Estimates for ideal, clean interfaces

Pm-3m SrHg(110) on Cmcm HfSi2(021) was studied in surrogate r2SCAN+rVV10, where its work of separation equals 1.73 J/m².

Within surrogate r2SCAN+rVV10, β-Co(111) on a cubic FeNi3(110) substrate is found to have a work of separation of 4.25 J/m².

hexagonal Sm(0001) on an orthorhombic YGe(010) substrate was studied in surrogate r2SCAN+rVV10, where its work of separation equals 2.25 J/m².

Within surrogate r2SCAN+rVV10, Fm-3m LuS(100) on P-3m1 SrMg2As2(0001) (remark: this method failed a lab check: work of separation) is found to have a work of separation of 0.91 J/m².

hexagonal Ti2GaC(0001) on a cubic TbHg(100) substrate was studied in surrogate r2SCAN+rVV10, where its work of separation equals 3.3 J/m².

cubic Rb2Te(111) on a trigonal SrMg2N2(0001) substrate was studied in surrogate r2SCAN+rVV10, where its work of separation equals 0.38 J/m².

Within surrogate r2SCAN+rVV10, P4/mmm NbRu(101) on Fm-3m SnTe(111) (remark: this method failed a lab check: work of separation) is found to have a work of separation of 2.14 J/m².

Within surrogate r2SCAN+rVV10, hexagonal Ru(10-11) on a rutile-type CoF2(101) substrate (remark: this method failed a lab check: work of separation) is found to have a work of separation of 1.29 J/m².

Within surrogate r2SCAN+rVV10, R-3m Bi2Te2S(0001) on R3m GeTe(11-20) is found to have a work of separation of 0.31 J/m².

Within surrogate r2SCAN+rVV10, hcp Er(0001) on a hexagonal Nb2GaC(10-10) substrate is found to have a work of separation of 2.66 J/m².

Within surrogate r2SCAN+rVV10, B2 YbIn(111) on a cubic ZnS(110) substrate (remark: this method failed a lab check: work of separation) is found to have a work of separation of 1.16 J/m².

CoSi(110) covered by Pd(001) was studied in surrogate r2SCAN+rVV10 (remark: this method has passed no lab check, and failed one on pairs that react), where its work of separation equals 3.92 J/m².

D0a Cu3Al(100) on an inverse perovskite Ti3InN(111) substrate was studied in surrogate r2SCAN+rVV10, where its work of separation equals 3.23 J/m².

Within surrogate r2SCAN+rVV10, R-3m YOF(01-12) on Pnma SnS(100) is found to have a work of separation of 0.45 J/m².

trigonal Tm2O2S(0001) on a cubic SrSe(100) substrate was studied in surrogate r2SCAN+rVV10, where its work of separation equals 0.56 J/m².

Within surrogate r2SCAN+rVV10, rhombohedral LiRhO2(10-14) on a cubic InP(100) substrate is found to have a work of separation of 1.69 J/m².

Within surrogate r2SCAN+rVV10, cubic HoTl(100) on a face-centered cubic Al(100) substrate is found to have a work of separation of 2.32 J/m².

Within surrogate r2SCAN+rVV10, β-DyH2(110) on a rhombohedral ZnSnF6(01-12) substrate (remark: this method failed a lab check: work of separation) is found to have a work of separation of 2.91 J/m².

Within surrogate r2SCAN+rVV10, face-centered cubic Pt(110) on a tetragonal Mn2Au(001) substrate is found to have a work of separation of 4.9 J/m².

tetragonal TiAlN2(001) [rock salt (100)] on a monoclinic As2Se3(010) substrate was studied in surrogate r2SCAN+rVV10 (remark: this method failed a lab check: work of separation), where its work of separation equals 1.05 J/m².

β-Co(111) on a face-centered cubic Pd(100) substrate was studied in surrogate r2SCAN+rVV10, where its work of separation equals 3.81 J/m².

hexagonal Ti(10-11) on a cubic ScPt3(111) substrate was studied in surrogate r2SCAN+rVV10, where its work of separation equals 4.88 J/m².

Within surrogate r2SCAN+rVV10, β-DyH2(110) on a ζ-Fe2N-type V2C(110) substrate is found to have a work of separation of 3.04 J/m².

Pnma IrGe(011) on Im-3m K(110) was studied in surrogate r2SCAN+rVV10, where its work of separation equals 1.34 J/m².